tetragonal Ba2HfS4(001) deposited on cubic BAs(111)B; ML-r²SCAN+rVV10; d_min (film–substrate) 1.92 Å
P63/mmc NiSb(10-11) on P212121 KAs(001); ML-r²SCAN+rVV10; d_min (film–substrate) 2.31 Å
hexagonal WN(10-12) deposited on tetragonal InGaSb2(001) [zincblende (100)]; ML-r²SCAN+rVV10; d_min (film–substrate) 2.60 Å
MoSi2-type OsAl2(001) deposited on tetragonal Ca4Sb2O(001); ML-r²SCAN+rVV10; d_min (film–substrate) 2.89 Å
cubic K2O(110) deposited on tetragonal LaCuOS(101); ML-r²SCAN+rVV10; d_min (film–substrate) 2.15 Å
cubic BaO(100) deposited on monoclinic HfO2(10-1); ML-r²SCAN+rVV10; d_min (film–substrate) 2.01 Å
Pm-3m BaNbO3(110) on F-43m GaP(110); ML-r²SCAN+rVV10; d_min (film–substrate) 1.98 Å
cubic AlAs(100) deposited on hexagonal AlN(11-20), coincidence cell 3; ML-r²SCAN+rVV10; d_min (film–substrate) 1.87 Å
Fm-3m Au(111) on R-3m AgScO2(0001); ML-r²SCAN+rVV10; d_min (film–substrate) 2.68 Å
rhombohedral RbTbS2(10-14) deposited on cubic SrS(100), coincidence cell 2; ML-r²SCAN+rVV10; d_min (film–substrate) 2.90 Å
body-centered cubic Na(110) deposited on hexagonal WS2(0001), coincidence cell 2; ML-r²SCAN+rVV10; d_min (film–substrate) 2.77 Å
tetragonal Y2BiO2(001) deposited on trigonal Ge2As2Te5(0001); ML-r²SCAN+rVV10; d_min (film–substrate) 3.08 Å
Pnma BaCO3(101) on Fm-3m CoGe2(110); ML-r²SCAN+rVV10; d_min (film–substrate) 2.00 Å
Fm-3m LiF(100) on I4/mcm Fe2B(101); ML-r²SCAN+rVV10; d_min (film–substrate) 2.17 Å
tetragonal BiOBr(001) deposited on tetragonal SnO2(110), coincidence cell 2; ML-r²SCAN+rVV10; d_min (film–substrate) 2.98 Å
hexagonal NbSe2(0001) deposited on rhombohedral ZnTiO3(0001); ML-r²SCAN+rVV10; d_min (film–substrate) 2.77 Å